Estimates for ideal, clean interfaces

ML-r2SCAN+rVV10 run on Fddd InOF(011)/Fm-3m CaO(100) finished: work of separation = 0.98 J/m²
ML-r2SCAN+rVV10 run on R-3c Ga2O3(01-12)/Fm-3m K2S(110) finished: work of separation = 0.83 J/m²
ML-r2SCAN+rVV10 run on R-3m PdCoO2(01-12)/I41/amd Sn(110) finished: work of separation = 1.56 J/m²
ML-r2SCAN+rVV10 run on Cmcm LaRh(010) on Fm-3m Mg2Sn(110) (remark: this method failed a lab check: work of separation) finished: work of separation = 1.4 J/m²
ML-r2SCAN+rVV10 run on P4/mmm FePd(101)/I-42d AgAlSe2(101) (remark: this method failed a lab check: work of separation) finished: work of separation = 1.44 J/m²
ML-r2SCAN+rVV10 run on film of Ag(001) on Ti-terminated Ti2SnC(0001) (211 MAX structure) (remark: this method has passed no lab check, and failed one on pairs that react) finished: work of separation = 3.38 J/m²
ML-r2SCAN+rVV10 run on P4/mbm Nb3Si2(100)/P4/nmm HfSiS(001) finished: work of separation = 2.03 J/m²
ML-r2SCAN+rVV10 run on Fm-3m ThN(100) on Pnma Sr3GeO(010) (remark: this method failed a lab check: work of separation) finished: work of separation = 1.2 J/m²
ML-r2SCAN+rVV10 run on Fd-3m YRh2(100)/P-3m1 Li2CeP2(0001) (remark: this method failed a lab check: work of separation) finished: work of separation = 1.99 J/m²
ML-r2SCAN+rVV10 run on P4/mmm TiAl(001)/I41/amd WB(112) finished: work of separation = 5.27 J/m²
ML-r2SCAN+rVV10 run on Fm-3m Pb(111) on P42/mnm V8N(110) finished: work of separation = 2.56 J/m²
ML-r2SCAN+rVV10 run on Fm-3m Ir(100) on F-43m NbFeSb(110) (remark: this method failed a lab check: work of separation) finished: work of separation = 4.7 J/m²
ML-r2SCAN+rVV10 run on I4/mcm TlInSe2(100)/I-42d CuInSe2(101) finished: work of separation = 0.39 J/m²
ML-r2SCAN+rVV10 run on P3121 IrGe4(0001)/P21/c Co2Al9(101) finished: work of separation = 3.15 J/m²
ML-r2SCAN+rVV10 run on Pnma NiGe(001)/Pm-3m TbHg(100) finished: work of separation = 3.1 J/m²
ML-r2SCAN+rVV10 run on P42/mnm RuO2(110)/P-3m1 SnS2(0001) (remark: this method failed a lab check: work of separation) finished: work of separation = 0.34 J/m²
ML-r2SCAN+rVV10 run on Pm-3m CoGa(110)/P-421c Pd4Se(100) finished: work of separation = 3.38 J/m²
ML-r2SCAN+rVV10 run on Fm-3m Ag(110)/C2/m BiSe2(100) (remark: this method failed a lab check: work of separation) finished: work of separation = 1.15 J/m²
ML-r2SCAN+rVV10 run on I41/amd ScVO4(101)/Pbam Bi2Al4O9(100) finished: work of separation = 0.73 J/m²
ML-r2SCAN+rVV10 run on P-6m2 TaN(10-10) on Fm-3m Ca(110) finished: work of separation = 1.74 J/m²
ML-r2SCAN+rVV10 run on P63/mmc NiSb(10-10)/R-3m RbLaS2(10-14) (remark: this method failed a lab check: work of separation) finished: work of separation = 0.43 J/m²
ML-r2SCAN+rVV10 run on Fm-3m SnTe(100) on P-3m1 MgBr2(0001) finished: work of separation = 0.21 J/m²
ML-r2SCAN+rVV10 run on film of Li(110) on Li2O(110) (antifluorite structure) (remark: this method failed a lab check: a work of adhesion's change between two substrates) finished: work of separation = 0.89 J/m²
ML-r2SCAN+rVV10 run on Pbam Ru5Si3(010)/F-43m YNiSb(110) (remark: this method failed a lab check: work of separation) finished: work of separation = 2.89 J/m²
ML-r2SCAN+rVV10 run on Immm Ti3B4(001)/Pca21 HfO2(100) (remark: this method failed a lab check: work of separation) finished: work of separation = 2.1 J/m²
ML-r2SCAN+rVV10 run on Im-3m V(110)/Fm-3m NbN(100) finished: work of separation = 3.92 J/m²
ML-r2SCAN+rVV10 run on Fm-3m NdSe(100)/Pm-3m YAg(111) finished: work of separation = 1.36 J/m²
ML-r2SCAN+rVV10 run on Fm-3m MgO(100) on Pcca BiGaO3(001) finished: work of separation = 0.55 J/m²
ML-r2SCAN+rVV10 run on Pm-3m YB6(110)/Pnma Ca2SiO4(100) (remark: this method failed a lab check: work of separation) finished: work of separation = 1.68 J/m²
ML-r2SCAN+rVV10 run on Fm-3m ZrO2(111) on Fm-3m K2PtCl6(111) finished: work of separation = 0.45 J/m²
ML-r2SCAN+rVV10 run on Fd-3m Si(100)/P-3m1 Cs2PtC2(10-10) finished: work of separation = 0.62 J/m²
ML-r2SCAN+rVV10 run on Pnnm NiSb2(010)/R-3m Ti5Al2C3(0001) finished: work of separation = 2.96 J/m²